Surrogate-model predictions

Crystal; Functional; Work of separation (WoS) [J/m^2]
Cmcm VB(010) on I4/mcm Zr2Si(001); ML-r2SCAN+rVV10; 4.89
Cs2P3(111)/cubic GaN(110) stack; ML-r2SCAN+rVV10; 0.52
ScSb(100)/TaN(11-20) (P-62m) stack; ML-r2SCAN+rVV10; 1.25
body-centered cubic W(110)/NdCd(111) stack; ML-r2SCAN+rVV10; 3.16